Estimates, from a fitted model

Columns: ML-estimated volume per atom [Å³]; ML-estimated enthalpy of formation [eV/atom]
ULi2P2Na2CO8: 12.4, -2.54
ThMnS3: 21, -1.77